Estimates for ideal, clean interfaces

- HfRu(100) on top of Ga₂Te₅(101): estimated r2SCAN+rVV10 (remark: this method failed a lab check: work of separation) work of separation 2.96 J/m²
- Co₂MnAl(100) on top of SrTiO₃(100): estimated r2SCAN+rVV10 (remark: this method failed a lab check: work of separation) work of separation 2.99 J/m²
- BeSe(110) on top of BaAgSb(10-10): estimated r2SCAN+rVV10 work of separation 0.52 J/m²
- TiSi₂(010) [Cmcm] on top of HfH₂(112): estimated r2SCAN+rVV10 work of separation 2.69 J/m²